| Compound | Space group | Case | Theory | Remark | Result |
|---|---|---|---|---|---|
| MgGa4Cu2O9 | P1 | (112) surface, from the bulk band edges | ML-HSE06 | - | VBM depth below vacuum 7.38 eV |
| crystalline MoTaN2 electrode on a-ZrO2, with 2 O/nm² at the interface | - | - | ML-r2SCAN | a learned potential made the glass | W_sep (unrelaxed) 3.72 J/m2 |
| B11H10AuCl4N | Cm | - | ML-r2SCAN+rVV10 | - | m_h* 5.2 mₑ |
| glassy Hf0.42Zn0.33Zr0.25Ox | - | - | ML-r2SCAN+rVV10 | a learned potential made the glass | energy of formation from the elements -3.17 eV atom⁻¹ |